Machine-learning estimates, not calculations

At the estimated HSE06 level, In on Hf's site next to interstitial C in m-HfO2 (remark: shallow levels aren't counted) shows a transition level above valence band (-1/-3) of 3.89 eV.